Machine-learning estimates, not calculations

β-gallium oxide, complex of C substituting for O and N substituting for O by ML-hybrid DFT (HSE06) (remark: shallow levels aren't counted) → (5+/4+) defect level above the top of the valence band 0.65 eV
monoclinic zirconia (space group P2$_1$/c), complex of In substituting for Zr and Y substituting for Zr by ML-hybrid DFT (HSE06) → E$_{bind}$ (neutral pair from neutral constituents, energy cost of separating the pair) 1.16 eV
cubic Y2O3 (space group Ia-3), Ag on Y's site next to In on Y's site by ML-estimated hybrid DFT (HSE06) → E$_{bind}$ (Fermi level in the middle of the gap, energy cost of separating the pair) 0.15 eV
2H-molybdenum disulfide, complex of Ag substituting for Mo and Sn substituting for Mo by ML-estimated hybrid DFT (HSE06) (remark: shallow levels aren't counted) → (-/2-) defect level above the top of the valence band 0.72 eV
GaSb (space group F-43m), Nb migration by the vacancy mechanism, zinc-blende, on Ga's site, paired with a vacancy of Ga, charge +1 by ML-DFT (r2SCAN) → migration barrier 1.72 eV
gallium phosphide, complex of Mg substituting for Ga and interstitial Na by ML-hybrid DFT (HSE06) → E$_{bind}$ (Fermi level in the middle of the gap, energy cost of separating the pair) 0.48 eV
sapphire (alumina), complex of C substituting for Al and Sr substituting for Al by estimated hybrid DFT (HSE06) → E$_{bind}$ (C$_\text{Al}^{+}$ + Sr$_\text{Al}^{+}$ -> (C$_\text{Al}$–Sr$_\text{Al}$)$^{2+}$, energy cost of separating the pair) 1.35 eV
alpha-quartz silica, complex of I substituting for O and Nb substituting for Si by ML-predicted hybrid DFT (HSE06) → E$_{bind}$ (Fermi level at the valence band maximum, energy cost of separating the pair) -0.4 eV
4H-SiC (space group P63mc), Be on C's site next to W on C's site by surrogate hybrid DFT (HSE06) → E$_{bind}$ (Be$_\text{C}^{2-}$ + W$_\text{C}^{+}$ -> (Be$_\text{C}$–W$_\text{C}$)$^{-}$, energy cost of separating the pair) 1.44 eV
CaF2 (space group Fm-3m), S migration by the interstitial mechanism, fluorite-type, charge 0 by estimated hybrid DFT (HSE06) → migration barrier 0.64 eV
Sc2O3 (space group Ia-3), Mo migration by the interstitial mechanism, bixbyite, charge +4 by estimated DFT (r2SCAN) → migration barrier 2.24 eV
zinc selenide, complex of Sr substituting for Zn and interstitial F by ML-predicted hybrid DFT (HSE06) (remark: shallow levels aren't counted) → (+/0) defect level above the top of the valence band 0.1 eV
Si2N2O (space group Cmc21), N on O's site next to interstitial N by ML-hybrid DFT (HSE06) → E$_{bind}$ (N$_\text{O}^{0}$ + N$_\text{i}^{0}$ -> (N$_\text{O}$–N$_\text{i}$)$^{0}$, energy cost of separating the pair) 2.04 eV
IGZO (space group P2/m), complex of Re substituting for Zn and Sn substituting for Zn, ordered alloy by ML-predicted hybrid DFT (HSE06) → E$_{bind}$ (Re$_\text{Zn}^{+}$ + Sn$_\text{Zn}^{+}$ + e⁻ -> (Re$_\text{Zn}$–Sn$_\text{Zn}$)$^{+}$, energy cost of separating the pair) 0.05 eV
wurtzite beryllium oxide, complex of La substituting for Be and interstitial Ni by surrogate hybrid DFT (HSE06) → E$_{bind}$ (La$_\text{Be}^{+}$ + Ni$_\text{i}^{0}$ -> (La$_\text{Be}$–Ni$_\text{i}$)$^{+}$, energy cost of separating the pair) 0.53 eV
silicon, complex of interstitial Fe and interstitial Ni by ML-estimated hybrid DFT (HSE06) → E$_{bind}$ (neutral pair from neutral constituents, energy cost of separating the pair) 0.18 eV